According to ML-r²SCAN, Al4BaTe7 (space group Pc, no. 7) has a cohesive energy of 3.50 eV/atom.

According to ML-r²SCAN, ZnBa3F8 (space group I4/mmm, no. 139) has a cohesive energy of 4.99 eV/atom.